Properties predicted by machine learning for possibly hypothetical materials:

(1 0 1)-oriented SnPd3 surface (space group I4/mcm, #140) / ML-RPBE / E_ads(H) from RPBE: -0.39 eV
InCuY (space group P-62m, #189) / ML-DFT-r2SCAN / bulk elastic modulus: 84 GPa